Machine-learning estimates for real and hypothetical materials (not calculations)

ML-r²SCAN+rVV10 run on Ca6AsP2I3 in C2/m finished: mean electron mass = 0.48 electron masses
an ML model of a dielectric-dependent hybrid with spin–orbit coupling run on BaTiO3–Pb0.5Sr0.5SnO3 heterointerface on a (001) NdScO3 substrate (remark: this method failed a lab check) finished: electron barrier from the first layer into the second = 0.38 eV